{"formula": "P-3m1 Sb2Te(0001) on P21/m ZrSe3(101)", "xc": "ML-r²SCAN+rVV10", "remark": "this method failed a lab check", "work of separation [J/m²]": 0.32}
{"formula": "ZnTe (110)/Sr3Sn2O7 (100) interface", "xc": "ML-r²SCAN+rVV10", "remark": "this method failed a lab check", "work of separation [J/m²]": 0.42}
{"formula": "P4/mmm NbIr(100) on P-4m2 Si3Ge(210) [diamond structure (310)]", "xc": "ML-r²SCAN+rVV10", "remark": "this method failed a lab check", "work of separation [J/m²]": 4.28}
{"formula": "NbRh3 (100)/MgNb2O6 (100) interface", "xc": "ML-r²SCAN+rVV10", "remark": "this method failed a lab check", "work of separation [J/m²]": 1.85}
{"formula": "ZnO (0001)A/RuP2 (010) interface", "xc": "ML-r²SCAN+rVV10", "remark": "this method failed a lab check", "work of separation [J/m²]": 2.07}
{"formula": "ZrTe2 (0001)/LaRhO3 (001) interface", "xc": "ML-r²SCAN+rVV10", "remark": "this method failed a lab check", "work of separation [J/m²]": 0.62}
{"formula": "PtSn2 (111)/NaN3 (01-12) interface", "xc": "ML-r²SCAN+rVV10", "remark": "this method failed a lab check", "work of separation [J/m²]": 0.26}
{"formula": "MnF2 (101)/tetragonal GeO2 (110) interface, coincidence cell 3", "xc": "ML-r²SCAN+rVV10", "remark": "this method failed a lab check", "work of separation [J/m²]": 1.57}
{"formula": "Os (0001)/body-centered cubic W (111) interface", "xc": "ML-r²SCAN+rVV10", "remark": "this method failed a lab check", "work of separation [J/m²]": 5.23}
{"formula": "Au (100)/AuBr (001) interface", "xc": "ML-r²SCAN+rVV10", "remark": "this method failed a lab check", "work of separation [J/m²]": 0.42}
{"formula": "P-3m1 MgO2H2(0001) on Pna21 CdP2(010)", "xc": "ML-r²SCAN+rVV10", "remark": "this method failed a lab check", "work of separation [J/m²]": 0.29}
{"formula": "LaGa2 (0001)/ZrGeTe4 (010) interface", "xc": "ML-r²SCAN+rVV10", "remark": "this method failed a lab check", "work of separation [J/m²]": 1.82}
{"formula": "MgCl2 (0001)/NaYS2 (10-14) interface, coincidence cell 2", "xc": "ML-r²SCAN+rVV10", "remark": "this method failed a lab check", "work of separation [J/m²]": 0.22}
{"formula": "Sb2S3 (100)/monoclinic La2O3 (100) interface", "xc": "ML-r²SCAN+rVV10", "remark": "this method failed a lab check", "work of separation [J/m²]": 0.69}
{"formula": "P-6m2 ZrTe(10-10) on Cmce P(010)", "xc": "ML-r²SCAN+rVV10", "remark": "this method failed a lab check", "work of separation [J/m²]": 0.29}
{"formula": "Ba3SnO (100)/CuGaS2 (110) interface", "xc": "ML-r²SCAN+rVV10", "remark": "this method failed a lab check", "work of separation [J/m²]": 1.45}
{"formula": "Sc2O2S (0001)/Mg2V2O7 (001) interface", "xc": "ML-r²SCAN+rVV10", "remark": "this method failed a lab check", "work of separation [J/m²]": 1.02}
{"formula": "Li2O (111)/HoTl (100) interface", "xc": "ML-r²SCAN+rVV10", "remark": "this method failed a lab check", "work of separation [J/m²]": 1.16}
{"formula": "Cmcm NbB(010) on I41md NbAs(001)", "xc": "ML-r²SCAN+rVV10", "remark": "this method failed a lab check", "work of separation [J/m²]": 4.93}
{"formula": "Ca2SiO4 (010)/CoGa3 (100) interface", "xc": "ML-r²SCAN+rVV10", "remark": "this method failed a lab check", "work of separation [J/m²]": 1.24}
{"formula": "LaBr3 (10-10)/PbPo (111) interface", "xc": "ML-r²SCAN+rVV10", "remark": "this method failed a lab check", "work of separation [J/m²]": 0.16}
{"formula": "PdCoO2 (0001)/CuInTe2 (110) interface", "xc": "ML-r²SCAN+rVV10", "remark": "this method failed a lab check", "work of separation [J/m²]": 2.71}
{"formula": "MoN (11-20)/HfSe3 (001) interface", "xc": "ML-r²SCAN+rVV10", "remark": "this method failed a lab check", "work of separation [J/m²]": 1.42}
{"formula": "ZrMo2 (111)/BeO2H2 (101) interface", "xc": "ML-r²SCAN+rVV10", "remark": "this method failed a lab check", "work of separation [J/m²]": 1.57}